Learned estimates of DFT results for real and hypothetical materials.

According to ML-DFT (r2SCAN), Sr10Cu7AgAu in Fm-3m has a vibrational free energy at 100 K of 6 meV atom⁻¹.
According to ML-r2SCAN+rVV10, Co3Te2BrClO6 in P4/n has a vibrational free energy at 100 K of 51 meV atom⁻¹.